Machine-learning estimates, not calculations

compound & method & remark & work of separation [J/m²] \\
\hline
antiperovskite Ti$_3$AlN(100) deposited on hexagonal Hf(0001) & estimated r2SCAN+rVV10 & - & 3.7 \\
cubic TiN(100) deposited on tetragonal Ca$_2$ZnN$_2$(001) & estimated r2SCAN+rVV10 & this method failed a lab check: work of separation & 0.8 \\
rock-salt MgO(100) deposited on rhombohedral CuRhO$_2$(10$\bar{1}$1) & estimated r2SCAN+rVV10 & - & 1.1 \\
hexagonal TaSi$_2$(10$\bar{1}$1) deposited on trigonal BeF$_2$(10$\bar{1}$0) & estimated r2SCAN+rVV10 & this method failed a lab check: work of separation & 0.7 \\
tetragonal Ni$_2$B(211) deposited on rock-salt TbN(100) & estimated r2SCAN+rVV10 & this method failed a lab check: work of separation & 2.5 \\
Pm-3m YB6(110) on Cmcm YSi(010) & estimated r2SCAN+rVV10 & - & 2.8 \\
orthorhombic Pd$_3$S(001) deposited on monoclinic HfSe$_3$(001) & estimated r2SCAN+rVV10 & this method failed a lab check: work of separation & 1.4 \\
rhombohedral MoB$_2$(10$\bar{1}$4) deposited on tetragonal LaCuOS(001) & estimated r2SCAN+rVV10 & this method failed a lab check: work of separation & 1.8 \\